Crystal	Method	Remark	Predicted optical gap E_opt from Tauc extrapolation [eV]
melt-quenched amorphous (HfO2)0.7(BaO)0.23(TiO2)0.07	ML-r2SCAN with HSE06's shift	a learned potential made the glass; this method failed a lab check	4.78